Surrogate-model predictions

At the ML-estimated HSE06 level, substitutional Cl on the Se site in the first coordination shell of substitutional C on the Se site in bulk 2H-WSe2 shows a binding energy (positive if they attract) (between neutral defects) of 1.4 eV.

According to ML-predicted HSE06, the first-neighbour pair formed by a single Cu interstitial and interstitial Cl in alpha-Al2O3 has a defect-pair binding energy for Cl_i(+1) + Cu_i(+1) → Cl_i–Cu_i(+2) of 0.44 eV.

At the surrogate HSE06 level, the V_N-Cr_i pair in beta-Si3N4 (P63/m) shows an energy gain upon v_N(+1) + Cr_i(+1) → v_N–Cr_i(+2) of 1.16 eV.

At the ML-HSE06 level, Cl replacing a Si atom next to Pd substituting for Si in Si-I shows a binding energy of the pair in charge state 0 of 2 eV.

At the ML-HSE06 level, substitutional Fe on the Al sublattice paired with substitutional La on the Al sublattice in wurtzite AlN (P63mc) shows a binding energy (positive if they attract) (between neutral defects) of 0.2 eV.

According to ML-predicted HSE06, a potassium interstitial beside antimony on the gallium site in zinc-blende GaAs (F-43m) has a reaction energy gain for Sb_Ga(+2) + K_i(+1) + 2 e⁻ → Sb_Ga–K_i(+1) of -0.09 eV.

According to ML-predicted HSE06, a complex of a beryllium atom at an interstitial site and interstitial cobalt in zinc-blende ZnSe (F-43m) has a binding energy (positive if they attract) (Be_i(+2) + Co_i(+1) → Be_i–Co_i(+3)) of -0.64 eV.

According to surrogate HSE06, a nearest-neighbor pair of a zinc atom occupying a magnesium site and phosphorus replacing a magnesium atom in rock-salt MgO has a binding energy for E_F pinned at the conduction band's bottom of 0.92 eV.

At the surrogate HSE06 level, Li on Ge's site next to Si on Ge's site in quartz-type GeO2 shows a E_B (neutral) of 0.61 eV.

At the ML-HSE06 level, Ba on Zr's site next to N on O's site in monoclinic ZrO2 shows a binding energy (positive if they attract) (between neutral defects) of 2.57 eV.

At the estimated HSE06 level, the 1NN complex of a single Ni interstitial with As occupying one W site in bulk 2H-WS2 shows a binding energy at E_F = the conduction band's bottom of 0.26 eV.

At the ML-predicted HSE06 level, one B atom in place of a host Si atom and Cd substituting for Si side by side in 3C-SiC shows an association energy for B_Si(0) + Cd_Si(0) → B_Si–Cd_Si(0) of 0.87 eV.

At the estimated HSE06 level, B on Si's site next to Sr on Si's site in α-quartz SiO2 shows a binding energy (positive if they attract) (B_Si(-1) + Sr_Si(0) → B_Si–Sr_Si(-1)) of 1.89 eV.

At the surrogate HSE06 level, Si at a N site beside Ba at a B site in bulk hexagonal BN shows a binding energy (positive if they attract) (Ba_B(0) + Si_N(+1) → Ba_B–Si_N(+1)) of 3.31 eV.

At the ML-predicted HSE06 level, interstitial N adjacent to the Ga vacancy in β-Ga2O3 shows a binding energy (positive if they attract) (between neutral defects) of 4.52 eV.

According to surrogate HSE06, the first-neighbour pair formed by N at an interstitial site and As occupying one Sn site in romarchite (SnO) has a binding energy of the pair in charge state 0 of 0.89 eV.

According to estimated HSE06, one Ti atom in place of a host Mo atom adjacent to the Re_Mo substitutional defect in 2H-MoS2 (P63/mmc) has an energy released by the reaction Re_Mo(+1) + Ti_Mo(-1) → Re_Mo–Ti_Mo(0) of 0.44 eV.

At the ML-HSE06 level, a complex of Li substituting for Hf and Lu in place of one Hf atom in polar orthorhombic HfO2 shows a pair binding energy for a Fermi level at mid-gap of -0.36 eV.

At the estimated HSE06 level, a nearest-neighbor pair of interstitial nickel and a nitrogen atom occupying an oxygen site in HfSiO4 (I41/amd) shows an energy gain upon N_O(0) + Ni_i(+2) → N_O–Ni_i(+2) of 1.3 eV.

According to ML-predicted HSE06, a complex of a Te atom occupying an O site and an extra, interstitial F atom in anatase TiO2 (I41/amd) has a binding energy (positive if they attract) (Te_O(+6) + F_i(-1) → Te_O–F_i(+5)) of 1.33 eV.

At the ML-predicted HSE06 level, As on Ga's site next to Fe on Ga's site in hexagonal GaN shows a binding energy (positive if they attract) (As_Ga(0) + Fe_Ga(-1) → As_Ga–Fe_Ga(-1)) of 0.28 eV.

At the ML-estimated HSE06 level, a complex of substitutional germanium on the indium sublattice and an extra, interstitial oxygen atom in cubic InP (F-43m) shows a binding energy (positive if they attract) (Ge_In(+1) + O_i(0) → Ge_In–O_i(+1)) of 0.23 eV.

According to ML-HSE06, the As_La-Sn_Al complex in rhombohedral LaAlO3 has a complex binding energy for total charge -3 of 0.95 eV.

At the ML-estimated HSE06 level, the V_Te-N_i complex in zinc-blende CdTe (F-43m) shows a binding energy (positive if they attract) (between neutral defects) of 1.62 eV.

At the surrogate HSE06 level, tantalum in place of one zinc atom beside niobium on the zinc site in B4 ZnO shows a binding energy of the neutral pair of -0.24 eV.

At the estimated HSE06 level, a hydrogen atom at an interstitial site beside yttrium in place of one gallium atom in CuAu-type InGaAs2 (an ordered alloy) shows a complex binding energy for total charge +1 of 0.25 eV.

At the ML-predicted HSE06 level, C at a site normally held by Si directly beside a single K atom replacing Si in zinc-blende SiGe (F-43m) (an ordered alloy) shows a fixed-charge binding energy for C_Si(0) + K_Si(-3) → C_Si–K_Si(-3) of 0.58 eV.

According to ML-HSE06, the 1NN complex of the Li_i defect with interstitial Mn in Ge-I has a pair binding energy for a Fermi level at the valence band's top of -0.18 eV.

According to ML-predicted HSE06, the Cu_Al-P_Al pair in zinc-blende AlAs (F-43m) has a fixed-charge binding energy for Cu_Al(-2) + P_Al(0) → Cu_Al–P_Al(-2) of 0.23 eV.

According to ML-estimated HSE06, Be on In's site next to Hf on In's site in c-In2O3 has a binding energy for Be_In(0) + Hf_In(+1) → Be_In–Hf_In(+1) of 0.2 eV.

At the ML-predicted HSE06 level, the 1NN complex of the O_F substitutional defect with the Ge_Ca substitutional defect in fluorite CaF2 shows an equilibrium binding energy at mid-gap of 2.85 eV.

According to estimated HSE06, the nearest-neighbour configuration of interstitial Mn and Ba on the La sublattice in hexagonal La2O3 (P-3m1) has a binding energy (positive if they attract) (Fermi level at the conduction band's bottom) of 0.08 eV.